# Output of a DFT surrogate (not first-principles results)

Calculations on Ni_Cu in CuAlO2 (cuprous aluminate) in P63/mmc, no. 194 with ML-HSE06 (remark: further charges may be stable) yield a transition level ε(0/−) measured from the VBM of 2.84 eV. Calculations on Pnnm NiSb2 (110)/Fm-3m TbN (100) with ML-r²SCAN+rVV10 (remark: this method failed a lab check) yield an interface separation energy of 1.03 J/m². With ML-HSE06, we obtain for the (001) face of ordered Mg0.5Cd0.5Se in P-4m2, no. 115 (from the bulk band edges) an ionisation energy of 6.36 eV. With ML-r²SCAN+rVV10 with HSE06 band edges, we obtain for the I4/mmm ZrH2 (112)/Fm-3m Rb2Te (110) interface, coincidence cell 2 (remark: this method failed a lab check) an n-type barrier height of 0.35 eV. With ML-r²SCAN+rVV10, we obtain for amorphous C-Si-H (21 at.% Si and 15 at.% H, balance C, 2.204 g/cm3) (remark: a learned potential made the glass) an energy of formation from the elements of 0.39 eV per atom. With ML-r2SCAN, we obtain for Sr7MnAlCo21P22 in Pm-3n a plasma frequency of 2.37 eV. Calculations on Al_B in BaAl7BP4O23 in I-4m2, no. 119 (in the growth that favours it most) with ML-r²SCAN with HSE06 band edges (remark: further charges may be stable) yield a formation energy (EF = Eg/2) of 0.49 eV. Calculations on AlxGa1−xSb (x = 0.6875)/MgSe1−xTex (x = 0.375), strained to GaSb (001) with ML-HSE06 with spin–orbit coupling (remark: this method failed a lab check) yield an Ev(Al0.6875Ga0.3125Sb) - Ev(MgSe0.625Te0.375) of 1.63 eV.